Surrogate-model predictions for known or invented materials (not calculations)

Within ML-r2SCAN+rVV10, amorphous Ge90N10 oxide (remark: a learned potential made the glass) is found to have a mass per unit volume of 3.64 g/cm^3.